Compound & Symmetry & Functional & G-modulus [GPa] \\
\hline
tetragonal Zr₂Au₂In & P4/mbm & ML-r2SCAN & 52 \\